Estimates for ideal, clean interfaces

formula & method & remark & W$_{sep}$ [J/m^2] \\
\hline
LaRh$_{2}$(110) (Fd$\bar{3}$m)/KPrO$_{2}$(10$\bar{1}$4) (R$\bar{3}$m) stack & ML-predicted r2SCAN+rVV10 & this method failed a lab check: work of separation & 1.14 \\
P-3m1 Ge2As2Te5(0001) on F-43m CdS(110) & ML-predicted r2SCAN+rVV10 & - & 0.26 \\
Pt$_{5}$Se$_{4}$(001) (P2$_{1}$/c)/Hf$_{5}$Al$_{3}$N(10$\bar{1}$0) (P6$_{3}$/mcm) stack & ML-predicted r2SCAN+rVV10 & - & 2.68 \\
PtSn$_{2}$(111) (Fm$\bar{3}$m)/CaO$_{2}$(001) (I4/mmm) stack & ML-predicted r2SCAN+rVV10 & this method failed a lab check: work of separation & 0.87 \\